ML estimates for possibly hypothetical materials

When the (01-12) surface of Ba6CaSn(BO3)6 in R-3 is calculated with ML-r²SCAN, the surface energy per unit area is 0.9 J m-2.
We ran ML-r²SCAN on Ca2Pd6As in R-3m and found that its predicted E<sub>g</sub> is 0.0 eV.
We ran ML-r2SCAN+rVV10 on amorphous Ni71Pb29 oxide (remark: a learned potential made the glass) and found that its energy of formation is -1.3 eV atom⁻¹.
We ran ML-r²SCAN on CoAlB in Cmcm and found that its shear elastic modulus is 102 GPa.
When BaSm<sub>3</sub>VSiO<sub>10</sub> in Pnma is calculated with ML-r²SCAN, the high-frequency dielectric constant ε<sub>∞</sub> (r2SCAN) is 3.9.
We ran ML-r2SCAN with HSE06's shift on amorphous Ge<sub>43</sub>Te<sub>22</sub>Se<sub>35</sub> (remark: a learned potential made the glass; this method failed a lab check) and found that its predicted Tauc-plot optical bandgap is 0.7 eV.
When a N-for-Te substitution in ordered CuAlTe<sub>1.5</sub>S<sub>0.5</sub> in C2 is calculated with ML-r2SCAN+rVV10 with HSE06 band edges (remark: further charges may be stable), the (0/-) thermodynamic transition level above the valence band edge is 0.1 eV.
We ran ML-HSE06+SOC on the interface of In<sub>0.75</sub>Al<sub>0.25</sub>As<sub>0.625</sub>P<sub>0.375</sub> with In<sub>0.4375</sub>Al<sub>0.5625</sub>As<sub>0.75</sub>P<sub>0.25</sub> grown on InP(001) (remark: this method failed a lab check) and found that its valence-band offset (first layer minus the second layer) is 0.1 eV.
We ran ML-r²SCAN on ordered Lu<sub>4</sub>Mg<sub>7</sub>Si<sub>0.75</sub>Ge<sub>5.25</sub> in Im-3m and found that its formation energy from the elements is -0.5 eV atom⁻¹.
When tetragonal BaTiO<sub>3</sub>(100) grown on cubic HfPdSn(100) is calculated with ML-r2SCAN+rVV10 with HSE06 band edges, the valence-band offset (film minus the substrate) is -3.0 eV.
We ran ML-r²SCAN on Ti<sub>5</sub>Nb<sub>2</sub>CN<sub>4</sub> in P2/m and found that its Drude plasma frequency is 3.9 eV.
We ran ML-r²SCAN on amorphous B27Mo48Sr14Ti11 (remark: a learned potential made the glass) and found that its mass density is 6.4 g cm⁻³.